Neural-network predictions for known or invented materials (not first-principles results):

Compound  Space group  System  Method  Remark  Result
Sc2SnTe4  Pnma  -  ML-r2SCAN+rVV10  -  estimated band-gap energy 0.65 eV
O4SeTe  Cc  -  ML-DFT-r2SCAN  -  ΔE_f -0.90 eV per atom
BaLa2O5Pt  P4/mbm  point defect N_{O}  ML-DD-RSH-CAM  further charges may be stable  acceptor ionization energy (0/-1) 2.13 eV
MnO6SnZn2  P-31c  -  ML-r2SCAN+U  -  estimated band-gap energy 2.28 eV
Ga14AlVO24  P1  -  ML-DFT-r2SCAN  without LO-TO splitting  highest optical phonon frequency at Γ 778 1/cm
In15Mg2Sn3Sr3Ti4  R3m  -  ML-r2SCAN+rVV10  -  bulk modulus 58 GPa
Cu2Hf2O11Sn3  P2/c  -  ML-r2SCAN+rVV10  -  ΔE_f -2.24 eV per atom
a-Ti0.6In0.4O1.8 gate dielectric on gallium nitride  -  -  ML-r2SCAN with hybrid band edges  a learned potential made the glass; this method failed a lab check  conduction band offset (CBO, the insulator relative to the semiconductor) 0.39 eV
Br3Rb  R-3m  -  ML-HSE06+D3  -  estimated band-gap energy 2.98 eV
U3TaFe3AuO16  P63/m  neutral O vacancy, O-rich  ML-DFT-r2SCAN  -  ΔE_f 2.63 eV
GeS2Zn  P3m1  -  ML-r2SCAN+rVV10  -  average linear thermal expansion coefficient at room temperature 9.7 ppm/K
Tm2Ga3NiBO10  C2/c  at 300 K  ML-DFT-r2SCAN  -  κ_L (isotopically pure) 5.4 W m-1 K-1
CoMg–a-HfSiO4 interface  -  -  ML-DFT-r2SCAN  a learned potential made the glass; this method failed a lab check  eWF 3.70 eV
AsBiHf4P2  P-6m2  -  ML-DFT-r2SCAN  -  rigidity modulus 78 GPa
Ba2Te6Tl3U(221) slab  C2/m  -  ML-r2SCAN+rVV10  -  γ_surf 0.37 J/m^2
FeAlSe2  R-3m  interstitial Se  ML-DFT-HSE06  further charges may be stable  ε(+1/0) − E_v 0.30 eV
ytterbium disilicide (11-21) [P6/mmm]/thorium oxysulfide (001) [P4/nmm] stack, fit 2  -  -  ML-r2SCAN+rVV10  this method failed a lab check  work of separation W_sep 0.78 J/m^2
BiSe2(112) slab  P-4m2  -  ML-r2SCAN+rVV10  -  γ_surf 0.39 J/m^2
Ca3WO6  R-3  F on O's site  ML-DFT-HSE06  further charges may be stable  ε(+1/0) − E_v 3.88 eV
ClMg3Na4O12V3  P63  -  ML-DFT-HSE06  -  estimated band-gap energy 5.56 eV
ErO6RuSr2  Fm-3m  -  ML-DFT-HSE06  -  electronic dielectric constant 4.85
Au2F7Li  C2/c  -  ML-DFT-r2SCAN  -  m_e* 4.2 m_e
Ru2Th  P63/mmc  -  ML-DFT-r2SCAN  -  resistivity ρ at 300 K 95 μΩ·cm
InAsSb (Sb content 25%)/In0.6875Al0.3125As0.375Sb0.625 heterojunction, coherently strained to (001)-oriented InP  -  -  ML-HSE06 + SOC  this method failed a lab check  electron barrier from the first layer into the second layer 0.71 eV